Rough figures, taken from calculations and perturbed at random

## 4H-SiC (P63mc), S on C's site next to Si on C's site
approximate HSE06 results
E$_{b}$ (energy cost of separating the pair) for ($\mathrm{S_{C}}$–$\mathrm{Si_{C}}$)[0] from $\mathrm{S_{C}}$[0] + $\mathrm{Si_{C}}$[0]: 0 eV